{"formula": "Hf17Zn2Pt6Rh6", "sg": "P63/mmc", "case": "(0001) surface", "xc": "ML-r²SCAN", "surface energy σ [J m⁻²]": 1.9}
{"formula": "La10Mn3Sb4Te8Pt3", "sg": "R-3m", "case": "(0001) surface", "xc": "ML-GGA-PBEsol", "surface energy σ [J m⁻²]": 0.7}
{"formula": "RbTlIn2Ta3WO12(0 0 1) slab", "sg": "P-1, no. 2", "xc": "ML-r²SCAN", "surface energy σ [J m⁻²]": 0.6}
{"formula": "ZrMn(1 1 1) slab", "sg": "Fd-3m, no. 227", "xc": "ML-r²SCAN", "surface energy σ [J m⁻²]": 1.9}
{"formula": "ordered BeSiSb0.5P1.5(0 0 1) slab", "sg": "C2, no. 5", "xc": "ML-r2SCAN+rVV10", "surface energy σ [J m⁻²]": 1.2}
{"formula": "KCaAsSiO6(0 0 1) slab", "sg": "P4_2/n, no. 86", "xc": "ML-r²SCAN", "surface energy σ [J m⁻²]": 0.7}
{"formula": "SrGa2O4(2 1 1) slab", "sg": "Ama2, no. 40", "xc": "ML-r²SCAN", "surface energy σ [J m⁻²]": 1.2}
{"formula": "Tl3AcSc2Te6(1 0 0) slab", "sg": "C2/m, no. 12", "xc": "ML-r2SCAN+rVV10", "surface energy σ [J m⁻²]": 0.4}
{"formula": "SrSnS2(1 0 0) slab", "sg": "P2_1/c, no. 14", "xc": "ML-r2SCAN+rVV10", "surface energy σ [J m⁻²]": 0.4}
{"formula": "Sr5Al2GaCu3Ag6", "sg": "R-3m", "case": "(11-20) surface", "xc": "ML-r²SCAN", "surface energy σ [J m⁻²]": 0.8}
{"formula": "CaTi2SnS6(0 0 1) slab", "sg": "C2/m, no. 12", "xc": "ML-r2SCAN+rVV10", "surface energy σ [J m⁻²]": 0.3}
{"formula": "LuBO3", "sg": "R-3c", "case": "(01-12) surface", "xc": "ML-r²SCAN", "surface energy σ [J m⁻²]": 1.1}